Machine-learning estimates, not calculations

At the ML-predicted r²SCAN+rVV10 level, the orthorhombic SrSnO$_{3}$ (001)/cubic GaAs (110) interface shows a work of separation of 1.4 J/m².
According to ML-predicted r²SCAN+rVV10, R-3m SrSn2As2(0001) on C2/c BiVO4(010) (remark: this method failed a lab check: work of separation) has a work of separation of 0.4 J/m².
According to ML-predicted r²SCAN+rVV10, Pd (001)/BeAl$_{2}$O$_{4}$ (100) (remark: this method failed a lab check: a work of adhesion's change between two substrates) has a work of separation of 1.7 J/m².
According to ML-predicted r²SCAN+rVV10, the orthorhombic Ca$_{3}$AsN (110)/rhombohedral NaHoS$_{2}$ (0001) interface has a work of separation of 1.1 J/m².
At the ML-predicted r²SCAN+rVV10 level, the rhombohedral Ba$_{2}$NF (01-12)/trigonal La$_{2}$O$_{2}$S (0001) interface shows a work of separation of 0.3 J/m².
At the ML-predicted r²SCAN+rVV10 level, Mg (0001)/Re-terminated ReB$_{2}$ (0001) (remark: this method has passed no lab check, and failed one on pairs that react) shows a work of separation of 2.8 J/m².
According to ML-predicted r²SCAN+rVV10, the hexagonal Mg (0001)/fcc Ag (110) interface has a work of separation of 1.8 J/m².
At the ML-predicted r²SCAN+rVV10 level, the cubic SrPd$_{2}$ (110)/cubic NiAl (110) interface shows a work of separation of 2.8 J/m².
According to ML-predicted r²SCAN+rVV10, R-3m Sr2NI(0001) on P4/n SrBr2(110) has a work of separation of 0.5 J/m².
At the ML-predicted r²SCAN+rVV10 level, the hexagonal Co (10-11)/monoclinic MoO$_{2}$ (10-1) interface shows a work of separation of 2.1 J/m².
According to ML-predicted r²SCAN+rVV10, the tetragonal TaTe$_{4}$ (100)/1T-PdTe$_{2}$ (0001) interface has a work of separation of 0.4 J/m².
According to ML-predicted r²SCAN+rVV10, the tetragonal SrTiN$_{2}$ (001)/cubic SnF$_{3}$ (100) interface has a work of separation of 0.8 J/m².
At the ML-predicted r²SCAN+rVV10 level, the hexagonal PdTe (10-10)/tetragonal Bi$_{2}$O$_{2}$Te (112) interface (remark: this method failed a lab check: work of separation) shows a work of separation of 0.5 J/m².
At the ML-predicted r²SCAN+rVV10 level, the β′-NbRu (101)/hexagonal NbSe$_{2}$ (0001) interface shows a work of separation of 2.5 J/m².
At the ML-predicted r²SCAN+rVV10 level, the hexagonal MgTe (10-10)/foordite SnNb$_{2}$O$_{6}$ (100) interface shows a work of separation of 0.3 J/m².
At the ML-predicted r²SCAN+rVV10 level, Fddd BaAu2P4(001) on Fm-3m Mg2Si(110) shows a work of separation of 1.6 J/m².
At the ML-predicted r²SCAN+rVV10 level, the hexagonal FeSn (10-10)/rhombohedral MgB$_{9}$N (10-11) interface (remark: this method failed a lab check: work of separation) shows a work of separation of 2.2 J/m².
At the ML-predicted r²SCAN+rVV10 level, the cubic BaMoO$_{3}$ (110)/hexagonal Ti (10-11) interface shows a work of separation of 3.4 J/m².
According to ML-predicted r²SCAN+rVV10, the tetragonal Bi$_{2}$O$_{2}$Se (112)/tetragonal KrF$_{2}$ (112) interface has a work of separation of 1.6 J/m².
At the ML-predicted r²SCAN+rVV10 level, the tetragonal MgF$_{2}$ (100)/rhombohedral SrNiF$_{6}$ (11-20) interface shows a work of separation of 0.4 J/m².
According to ML-predicted r²SCAN+rVV10, the tetragonal Sn (100)/cubic C (110) interface (remark: this method failed a lab check: work of separation) has a work of separation of 2.4 J/m².
At the ML-predicted r²SCAN+rVV10 level, the hexagonal BeO (10-10)/cubic PbSe (110) interface shows a work of separation of 0.5 J/m².
At the ML-predicted r²SCAN+rVV10 level, the hexagonal MoC (10-10)/cubic InP (111)B interface (remark: this method failed a lab check: work of separation) shows a work of separation of 2.1 J/m².
At the ML-predicted r²SCAN+rVV10 level, the fcc Au (110)/trigonal Ti$_{3}$O (10-11) interface shows a work of separation of 4.1 J/m².